Learned estimates of DFT results (not simulated directly):

Calculations on Mn3FeGeO8 (P-1) with ML-r2SCAN+U yield an estimated band gap of 0.80 eV.
Calculations on As2Te3 (010) (P21/c) (from the bulk band edges) with ML-r2SCAN+rVV10 yield an ionization energy of 4.88 eV.